The numbers that follow are not calculations or measurements: all are machine-learned estimates of what the specified method would give. Some random noise has been added.

The short answer is that the ML-estimated HSE06 binding energy for a pair of adjacent defects in 1L-WSe2 comprising one cobalt atom in place of a host W atom and a vacancy left by a missing W atom (remark: all defects neutral) is 0.43 eV.
Within ML-estimated HSE06, the pairing energy (neutral defects, positive = bound) for a complex of a P dopant on a Sn site and a S dopant on an O site in α-stannous oxide comes to about 0.8 eV.
The ML-estimated HSE06 binding energy of the complex (neutral pair from neutral constituents, > 0 is attractive) for the platinum-vacancy pair (Ptᵢ–V_N) in β-silicon nitride is 5.99 eV.
If ML-estimated HSE06 is used for a vacancy of C next to interstitial Li in 4H-SiC (P63mc), the resulting binding energy for neutral defects (energy cost of separating the pair) is about 1.73 eV.
In the case of an extra silver atom on the monolayer adjacent to one silicon atom in place of a host Te atom in 1L-MoTe2, the pair binding strength (energy by which the neutral pair lies below its separate neutral constituents) from ML-estimated HSE06 is 2.1 eV.
The short answer is that the ML-estimated HSE06 binding energy (neutral pair from neutral constituents, > 0 is attractive) for the complex formed by the vanadium interstitial and a germanium-for-zinc substitution in cubic zinc sulfide is 2.9 eV.
ML-estimated HSE06 predicts the binding energy (positive if they attract) (between neutral defects) for Si at the Zn position next to Re at the Zn position in B4 ZnO to be 0.2 eV.
For Niᵢ–Nbᵢ in hexagonal La₂O₃, the pairing energy (neutral pair from neutral constituents, isolated defects minus complex) at the ML-estimated HSE06 level of theory is 1.5 eV.
Question: For substitutional W on the Si site neighboring an interstitial Li atom in 4H-CSi (P6_3mc, no. 186), what is the pair binding energy (positive if bound) for neutral defects in ML-estimated HSE06? Answer: about 2.9 eV.
If you need the association energy (isolated defects minus complex) for neutral defects for the As_{Cd}-V_{Cd} associate in zincblende CdTe, ML-estimated HSE06 gives 1.3 eV.
